Rough figures, taken from calculations and perturbed at random

## HfZrO4 in Pc, La on Zr's site next to Sr on Hf's site, an ordered alloy
approximate HSE06 hybrid DFT results
(0/-) thermodynamic transition level above the valence band edge: 0.84 eV

## α-quartz SiO2 in P3221, interstitial H next to interstitial H
approximate HSE06 hybrid DFT results
remark: H_i–H_i(+2) is lower with its parts further apart
(2+/0) thermodynamic transition level above the valence band edge: 2.38 eV

## monoclinic HfO2 in P21/c, monoclinic, missing oxygen atom adjacent to a nitrogen dopant on an oxygen site
approximate HSE06 hybrid DFT results
(-/2-) thermodynamic transition level above the valence band edge: 5.27 eV

## alpha-Al2O3 in R-3c, rhombohedral, oxygen self-interstitial adjacent to a carbon dopant on an aluminum site
approximate HSE06 hybrid DFT results
(2+/+) thermodynamic transition level above the valence band edge: 1.81 eV

## diamond cubic Si in Fd-3m, As on Si's site next to Pt on Si's site
approximate HSE06 hybrid DFT results
(+/0) thermodynamic transition level above the valence band edge: 1.2 eV

## h-BN in P63/mmc, B on N's site next to a vacancy of N
approximate HSE06 hybrid DFT results
remark: B_N–v_N(-1) has rearranged away from the named sites
(0/-) thermodynamic transition level above the valence band edge: 3.23 eV